InSe (0001) [P63/mmc] covered by RuIn3 (001) / ML-r2SCAN+rVV10 (remark: this method failed a lab check) / work of separation 0.52 J/m²
Fe4N (110) covered by cubic ZrO2 (110) / ML-r2SCAN+rVV10 (remark: this method failed a lab check) / work of separation 2.68 J/m²
I4/mcm Mo5Si3(110) on I41/amd ZrSiO4(110) / ML-r2SCAN+rVV10 (remark: this method failed a lab check) / work of separation 1.45 J/m²
P41212 SiO2(100) on F-43m TiNiSn(110), fit 3 / ML-r2SCAN+rVV10 (remark: this method failed a lab check) / work of separation 2.75 J/m²
CuScS2 (11-20) covered by TaSb2 (20-1) / ML-r2SCAN+rVV10 (remark: this method failed a lab check) / work of separation 0.66 J/m²
tetragonal GeO2 (100) covered by SnO2 (100) / ML-r2SCAN+rVV10 (remark: this method failed a lab check) / work of separation 2.76 J/m²
hexagonal ZnS (10-10) covered by MnGa (001) / ML-r2SCAN+rVV10 (remark: this method failed a lab check) / work of separation 1.57 J/m²
K2PdCl4 (201) covered by TaAs2 (20-1) / ML-r2SCAN+rVV10 (remark: this method failed a lab check) / work of separation 0.34 J/m²
Cmcm CaSO4(100) on P41212 TeO2(101) / ML-r2SCAN+rVV10 (remark: this method failed a lab check) / work of separation 0.45 J/m²
NiTe2 (0001) covered by PtCoO2 (0001) / ML-r2SCAN+rVV10 (remark: this method failed a lab check) / work of separation 3.24 J/m²
CdGeAs2 (100) covered by YOF (0001) / ML-r2SCAN+rVV10 (remark: this method failed a lab check) / work of separation 0.28 J/m²
CoAsS (010) covered by Ru (0001) / ML-r2SCAN+rVV10 (remark: this method failed a lab check) / work of separation 2.70 J/m²
Fm-3m Ir(110) on Fm-3m Au(111), fit 4 / ML-r2SCAN+rVV10 (remark: this method failed a lab check) / work of separation 3.34 J/m²
Sr2Ge (100) covered by InTaO4 (010) / ML-r2SCAN+rVV10 (remark: this method failed a lab check) / work of separation 1.64 J/m²
SrAgP (0001) covered by orthorhombic SrZrO3 (010) / ML-r2SCAN+rVV10 (remark: this method failed a lab check) / work of separation 1.25 J/m²
Nb3Si2 (100) covered by TbZn (110), lattice match 3 / ML-r2SCAN+rVV10 (remark: this method failed a lab check) / work of separation 3.00 J/m²